# Properties predicted by machine learning for known or invented materials (not simulated directly)

Calculations on ClI (P2₁/c) with ML-r2SCAN with spin–orbit coupling yield a linear spin-splitting coefficient for holes of 0.0000 eV Å.
With ML-r2SCAN with spin–orbit coupling, we obtain for C9H25NOPbGe2 (P-1) a linear spin-splitting coefficient for holes of 0.0000 eV Å.
With ML-r2SCAN with spin–orbit coupling, we obtain for C₁₈H₁₃Cl (P1̄) a linear spin-splitting coefficient for holes of 0.0000 eV Å.
With ML-r2SCAN with spin–orbit coupling, we obtain for AgAsN₆ (C2/m) a linear spin-splitting coefficient for holes of 0.0000 eV Å.
With ML-r2SCAN with spin–orbit coupling, we obtain for Cl₆MgPb₂ (C2/m) a linear spin-splitting coefficient for holes of 0.0000 eV Å.
Calculations on CoGaInO₇SiZr (P1̄) with ML-r2SCAN with spin–orbit coupling yield a linear spin-splitting coefficient for holes of 0.0000 eV Å.
With ML-r2SCAN with spin–orbit coupling, we obtain for Br₅Cs₂ITc (I4mm) a linear spin-splitting coefficient for holes of 0.0748 eV Å.
Calculations on BrCuI₃Sc (P1) with ML-r2SCAN with spin–orbit coupling yield a linear spin-splitting coefficient for holes of 0.1203 eV Å.